# Predictions of a model fitted to DFT for real and hypothetical materials

La2Ge6As2Pd5Au2 (R3m) by ML-DFT (r2SCAN) -> bulk/shear modulus ratio 4.20
CaZnTe2 (Pmn21) by ML-r2SCAN+rVV10 -> bulk/shear modulus ratio 3.12